Machine-learning estimates for real and hypothetical materials (not simulated directly).

Within ML-r²SCAN+U, K2CoGeO4 in #31 (at a temperature of 300 K) is found to have a lattice contribution to thermal conductivity in the isotopically pure limit of 2.2 W/mK.